| compound | functional | remark | threshold shift [V] |
|---|---|---|---|
| amorphous SiO2/HfO2 with an oxide layer of 50% Ca and 50% Tl, at 3.6×10¹⁴ cations/cm² | ML-DFT (r2SCAN) | a learned potential made the glass; this method failed a lab check; the HfO2 is largely crystalline | -1.025 |